Machine-learning estimates, not calculations

crystal	functional	remark	W_sep [J m-2]
film of Pd16S7 (110) on ZrCoBi (110)	ML-r²SCAN+rVV10	this method failed a lab check: work of separation	2.83